Neural-network predictions.

When Sr₃Hg₁₇O₂₀ [P4̄] is calculated with ML-DFT-r2SCAN, the average LTC at room temperature excluding isotope scattering, from r2SCAN Boltzmann transport calculations is 0.97 W/(m K).
When Ca4Ni3Bi12Pt [Pmn21] is calculated with ML-DFT-r2SCAN, the formation energy is -0.37 eV/atom.
When a native Hf interstitial in Hf₄As₃PO₂ [I4] is calculated with ML-r2SCAN with HSE06 band edges (remark: further charges may be stable), the (0/+) level relative to the valence band maximum is 0.62 eV.
We ran ML-HSE06, on the structure from r2SCAN+U on Ni₂Co(PO₄)₂ [P2₁/c] and found that its clamped-ion dielectric permittivity ε(∞) is 3.10.
We ran ML-DFT-r2SCAN on Au3Mn on amorphous ZrO2 (remark: a learned potential made the glass; this method failed a lab check) and found that its effective metal work function is 4.61 eV.
When the (112) surface plane of BaAlGe₃ [I4mm] is calculated with ML-DFT-r2SCAN, the surface energy σ is 0.53 J m⁻².
When SrSe(100) [Fm3̄m] on a Ba₂ZnN₂(110) [I4/mmm] substrate, fit 2 is calculated with ML-r2SCAN+rVV10 (remark: this method failed a lab check), the work of separation is 0.56 J m⁻².
We ran ML-DFT-r2SCAN on the (110) surface plane of SrNiO₂ [Cmcm] (from the bulk band edges) and found that its ionization energy is 2.40 eV.
We ran ML-DFT-r2SCAN on YRu6P4 [P-6m2] and found that its ρ(300 K) is 39.3 μΩ cm.
We ran ML-DFT-r2SCAN on amorphous SiO2/HfO2 with an oxide layer of 75% Eu and 25% Rb (remark: a learned potential made the glass; this method failed a lab check; the HfO2 is largely crystalline) and found that its threshold-voltage change (ΔV_TH) is -0.847 V.
When Ti(0001) on TiO2-ended SrTiO3(001) (cubic perovskite structure) is calculated with ML-r2SCAN+rVV10 (remark: this method failed a lab check), the work of separation is 3.22 J m⁻².
When a S dopant on a Cl site in NbSeCl₃ [P2/c] is calculated with ML-DFT-HSE06 (remark: further charges may be stable), the (0/+) level relative to the valence band maximum is 0.19 eV.
We ran ML-DFT-r2SCAN on BeSnO₃ [R3̄c] and found that its hole effective mass is 2.07 m0.
We ran ML-r2SCAN+U and HSE06 on C8H7NdO9 [P-1] and found that its ε_s is 5.40.
We ran ML-r2SCAN with hybrid band edges on a-Hf₀.₈Al₀.₂O₁.₉ deposited on GaAs (remark: a learned potential made the glass; this method failed a lab check) and found that its conduction band step from GaAs to Hf₀.₈Al₀.₂O₁.₉ is 2.18 eV.
We ran ML-DFT-r2SCAN on Mg/Rh site exchange in Ca₃Mg₂Rh [C2/c] (charge: 0) and found that its site-exchange energy for two neighboring atoms is 1.04 eV.
When the (10-10) surface of Zn7Al2Si2Sb4 [R-3c] is calculated with ML-DFT-r2SCAN, the ionization energy is 4.55 eV.
When Al on Zn's site in Cu2ZnGeS4 [Pmn21] (in the growth that favours it most) is calculated with ML-r2SCAN with HSE06 band edges (remark: further charges may be stable), the ΔH_f (E_F = E_VBM + E_g/2) is 0.75 eV.
We ran ML-DFT-PBEsol on MgGe₇N₁₀ [Pc] and found that its formation energy is -0.21 eV/atom.
We ran ML-r2SCAN+rVV10 on AgMg(110) on V2C(111) (ζ-Fe2N structure) (remark: this method failed a lab check) and found that its work of separation is 2.34 J m⁻².
We ran ML-r2SCAN+rVV10 with HSE06 band edges on a film of TiAl(101) on polar orthorhombic hafnia-structured HfO₂(210) and found that its Φ_Bn is 1.85 eV.
We ran ML-DFT-r2SCAN on a neutral O vacancy defect in KSr₇Zr₈O₂₄ [Pm3̄m] (μ_O at the O-rich limit) and found that its formation enthalpy is 0.20 eV.
We ran ML-r2SCAN+rVV10 on amorphous SiSbTeSe (atomic ratio Si:Sb:Te:Se = 19:12:32:37) (remark: a learned potential made the glass) and found that its Young's modulus (Y) is 14.8 GPa.
We ran ML-HSE06+SOC on In₀.₃₁₂₅Ga₀.₆₈₇₅As₀.₅Sb₀.₅/Al₀.₆₂₅Ga₀.₃₇₅As₀.₄₃₇₅Sb₀.₅₆₂₅ (substrate: InP(001)) (remark: this method failed a lab check) and found that its valence band step from Al₀.₆₂₅Ga₀.₃₇₅As₀.₄₃₇₅Sb₀.₅₆₂₅ to In₀.₃₁₂₅Ga₀.₆₈₇₅As₀.₅Sb₀.₅ is 0.33 eV.
When C₄H₈Cl₂CuN₂O₄ [C2/c] is calculated with ML-r2SCAN+rVV10, the hole effective mass is 10.6 m0.
We ran ML-r2SCAN with HSE06 band edges on a Ga dopant on a Mn site in Mn₂(WN₂)N₂ [P3̄m1] (remark: further charges may be stable) and found that its (0/+) level relative to the valence band maximum is 0.59 eV.
When Fe(110) on C(111) (diamond structure) is calculated with ML-r2SCAN+rVV10 with HSE06 band edges, the Φ_Bn is 3.90 eV.
We ran ML-DFT-r2SCAN on the (232) surface of HP2O3 [P1] (from the bulk band edges) and found that its ionization energy is 6.34 eV.
When CaYPS [Cm] is calculated with ML-r2SCAN+rVV10 (remark: without LO-TO splitting), the highest-frequency Γ mode without LO–TO splitting is 307 cm^-1.
When a neutral Al vacancy defect in Ni₁₅AgAl₄ [P4/mmm] (μ_Al at the Al-rich limit) is calculated with ML-DFT-r2SCAN, the formation enthalpy is 3.31 eV.
We ran ML-r2SCANh on Sr₁₆Ge₁₆O₄₇S [I4/mmm] and found that its formation energy is -2.42 eV/atom.
We ran ML-r2SCAN with HSE06 band edges on a Nb dopant on a Zr site in Ca₂Cu₂ZrS₅ [C2/m] (remark: further charges may be stable) and found that its (-/0) level relative to the valence band maximum is 1.04 eV.